Learned estimates of DFT results for real and hypothetical materials (not first-principles results):

Y2B4Os2Pd9Rh (P3m1) by ML-r2SCAN -> heat of formation -0.41 eV per atom
Hf3Th4ZrSi8O32 (P21/c), O vacancy by ML-HSE06 (remark: further charges may be stable) -> trap level Et − Ev (+1/0) 4.27 eV
Pd (No. 225), Sb as a dilute alloying solute by ML-r2SCAN -> E_sol relative to the pure solute element -1.73 eV
Cu3PdO3 (P4122), (110) surface, from the bulk band edges by ML-r2SCAN -> E_vac − E_VBM 5.14 eV
a-B8N85Te7 (at.%) by ML-r2SCAN (remark: a learned potential made the glass) -> ΔEf -0.27 eV per atom
InAs–InxGa1−xAs (x = 0.375) heterointerface on InP(001) by ML-HSE06 + SOC (remark: this method failed a lab check) -> conduction band offset (In0.375Ga0.625As relative to InAs) 0.18 eV
LaMoSbO6 (P-1) by ML-r2SCAN -> effective hole mass 5.7 m0
SrSbO2I (Cmcm) by ML-r2SCAN -> high-frequency dielectric constant 4.35
TeMg (No. 194), tellurium–magnesium anti-site defect pair, charge: 0 by ML-r2SCAN -> energy cost of swapping two nearby atoms 5.62 eV
Sc3RuC4/O-terminated diamond(100) interface by ML-r2SCAN with HSE06 band edges (remark: this method failed a lab check) -> Schottky barrier to the conduction band 3.73 eV
Na2PbGeI3Br3 (No. 11), (1 0 2) surface plane by ML-r2SCAN+rVV10 -> surface energy per unit area 0.21 J/m2
MgCrNiGeO7 (No. 15) by ML-r2SCAN -> κL (avg., isotopically pure, 300 K, r2SCAN-BTE) 9.4 W/mK